These calculated values have been blurred a little, so none is exact.

Turning to W3Nb deposited on a-Al2O3 (remark: a learned potential made the glass), the approximate r²SCAN work per unit area to separate the interface without relaxation amounts to about 2.96 J/m^2.
Next is largely disordered Zn3La deposited on a-ZrO2 (remark: a learned potential made the glass), where approximate r²SCAN puts the work per unit area to separate the interface without relaxation at 3.3 J/m^2.
The approximate r²SCAN work per unit area to separate the interface without relaxation for Cr3Mn deposited on a-SiO2 (remark: a learned potential made the glass) is about 1.58 J/m^2.
Applied to Sr3Be on amorphous SiO2 (remark: a learned potential made the glass), approximate r²SCAN gives the work per unit area to separate the interface without relaxation as about 3.0 J/m^2.
The approximate r²SCAN+rVV10 energy per unit area to separate the interface into unrelaxed slabs for the NiSi2 (111)/monolayer antimonene junction (remark: the sheet didn't stay whole) is about 0.8 J/m^2.
For the energy per unit area to separate the interface into unrelaxed slabs of the Mo (110)/monolayer MoSSe (Se side down) junction, approximate r²SCAN+rVV10 yields about 1.91 J/m^2.
Modelling largely disordered ZnZr deposited on a-Al2O3, interfacial oxygen 4.5 nm⁻² (remark: a learned potential made the glass) with approximate r²SCAN, one finds that the work per unit area to separate the interface without relaxation is about 3.6 J/m^2.
This section concerns Ba3Ru deposited on a-SiO2 (remark: a learned potential made the glass), whose work per unit area to separate the interface without relaxation in approximate r²SCAN is about 2.72 J/m^2.
Based on approximate r²SCAN+rVV10, the energy per unit area to separate the interface into unrelaxed slabs for monolayer PtS2 on TiSe2 is estimated at about 0.06 J/m^2.
According to approximate r²SCAN+rVV10, the energy per unit area to separate the interface into unrelaxed slabs for the Re (10-10)/monolayer PbI2 junction equals 0.82 J/m^2.
